A fitted model's guesses for real and hypothetical materials:

Compound & Method & Remark & Result \\
\hline
cubic ZrN(100)/tetragonal AgYTe$_{2}$(001) interface & ML-r²SCAN+rVV10 with HSE06 band edges & this method failed a lab check & electron barrier 0.20 eV \\
amorphous P$_{2}$O$_{5}$-ZrO$_{2}$ (molar ratio 60:40) & ML-r²SCAN+rVV10 & a learned potential made the glass & formation energy -2.67 eV/atom \\